Estimates for ideal, clean interfaces

Q: What does ML-predicted r²SCAN+rVV10 give for a γ-Sr<sub>2</sub>GeSe<sub>4</sub>(100)/orthorhombic MgTe<sub>2</sub>O<sub>5</sub>(001) stack?
A: The interface separation energy is 0.8 J/m².

Q: What does ML-predicted r²SCAN+rVV10 give for a hexagonal MoSe<sub>2</sub>(0001)/cubic CaSe(100) stack?
A: The interface separation energy is 0.3 J/m².

Q: What does ML-predicted r²SCAN+rVV10 give for an orthorhombic YGe<sub>3</sub>(001)/TiSi<sub>2</sub>(021) [Cmcm] stack?
A: The interface separation energy is 1.9 J/m².

Task: estimate the ML-predicted r²SCAN+rVV10 result for a hexagonal MoN(11-20)/B2 TiRe(111) stack.
Answer: interface separation energy 4.5 J/m²

Task: estimate the ML-predicted r²SCAN+rVV10 result for CoAl(110) bonded to HfO<sub>2</sub>(−111) (baddeleyite structure) (remark: this method failed a lab check: a work of adhesion's change between two substrates).
Answer: work of interfacial separation per unit area 1.3 J/m²

Task: estimate the ML-predicted r²SCAN+rVV10 result for Fm-3m CaS(100) on P-3m1 SrZn2As2(10-11).
Answer: interface separation energy 0.9 J/m²

Task: estimate the ML-predicted r²SCAN+rVV10 result for an AlB2-type YSi<sub>2</sub>(11-20)/rhombohedral Sr<sub>3</sub>P<sub>2</sub>O<sub>8</sub>(01-12) stack (remark: this method failed a lab check: work of separation).
Answer: interface separation energy 0.8 J/m²

Task: estimate the ML-predicted r²SCAN+rVV10 result for a hexagonal C(0001)/bcc Li(110) stack.
Answer: interface separation energy 0.9 J/m²